Estimated by a model fitted to DFT

Crystal & Space group & Case & Method & Remark & Result \\
\hline
α-Al$_2$O$_3$ & R$\bar{3}$c & tantalum substitutional on aluminum neighboring a zirconium substitutional on aluminum & estimated HSE & shallow levels aren't counted & (−2/−3) defect level above the top of the valence band 7.81 eV \\
MgO & Fm-3m & interstitial Li next to interstitial Ni & surrogate HSE & shallow levels aren't counted & (0/−1) defect level above the top of the valence band 6.54 eV \\
beta-Si3N4 & P63/m & Fe on Si's site next to Si on N's site & estimated HSE & - & pair binding energy (positive = bound) for (Fe$_{Si}$–Si$_{N}$)[−3] from Fe$_{Si}$[−2] + Si$_{N}$[−1] -0.06 eV \\
alpha-quartz SiO$_2$ & P3$_2$21 & hafnium substitutional on silicon neighboring a sulfur substitutional on oxygen & ML-predicted HSE & - & pair binding energy (positive = bound) for (Hf$_{Si}$–S$_{O}$)[+3] from Hf$_{Si}$[0] + S$_{O}$[+2] + h⁺ 2.34 eV \\
zinc-blende ZnS & F$\bar{4}$3m & lithium substitutional on zinc neighboring the zinc vacancy & ML-estimated HSE & shallow levels aren't counted & (−2/−3) defect level above the top of the valence band 1.63 eV \\
molybdenite (MoS$_2$) & P6$_3$/mmc & silver substitutional on molybdenum neighboring the sulfur vacancy & ML-predicted HSE & - & pair binding energy (positive = bound) for neutral defects 1.55 eV \\
C & Fd-3m & Pt on C's site next to Sr on C's site & ML-HSE & - & pair binding energy (positive = bound) for Fermi energy at the valence band edge 3.77 eV \\
α-quartz GeO2 & P3121 & P on Ge's site next to Ta on Ge's site & ML-predicted HSE & - & pair binding energy (positive = bound) for (P$_{Ge}$–Ta$_{Ge}$)[+1] from P$_{Ge}$[+1] + Ta$_{Ge}$[0] 0.41 eV \\
zinc-blende GaSb & F-43m & Sr on Ga's site next to a vacancy of Sb & ML-HSE & - & pair binding energy (positive = bound) for (Sr$_{Ga}$–V$_{Sb}$)[−2] from Sr$_{Ga}$[−1] + V$_{Sb}$[−1] 0.78 eV \\
Cd1 Te1 & - & lanthanum substitutional on cadmium neighboring the tellurium vacancy & estimated HSE & - & pair binding energy (positive = bound) for (La$_{Cd}$–V$_{Te}$)[+1] from La$_{Cd}$[+1] + V$_{Te}$[0] 0.47 eV \\
monoclinic HfO2 & P21/c & K on Hf's site next to Sn on Hf's site & ML-HSE & - & pair binding energy (positive = bound) for (K$_{Hf}$–Sn$_{Hf}$)[0] from K$_{Hf}$[0] + Sn$_{Hf}$[0] 0.58 eV \\
InGaZnO4 & P2/m & Al on Ga's site next to interstitial Mn, an ordered alloy & ML-estimated HSE & shallow levels aren't counted & (+1/0) defect level above the top of the valence band 2.76 eV \\
C-type Sc$_2$O$_3$ & - & selenium substitutional on oxygen neighboring interstitial chlorine & ML-HSE & - & pair binding energy (positive = bound) for (Se$_{O}$–Cl$_{i}$)[−1] from Se$_{O}$[0] + Cl$_{i}$[−1] 0.45 eV \\
anatase (TiO$_2$) & - & gallium substitutional on titanium neighboring a germanium substitutional on titanium & estimated HSE & - & pair binding energy (positive = bound) for Fermi energy at the conduction band edge 0.06 eV \\
In1 P1 & - & migration of the Cd$_{In}$–V$_{In}$ pair, q=-4 & ML-estimated HSE & - & migration barrier 1.81 eV \\
monoclinic ZrO$_2$ & - & migration of the Fe$_{Zr}$–V$_{Zr}$ pair, q=0 & ML-predicted HSE & - & migration barrier 2.92 eV \\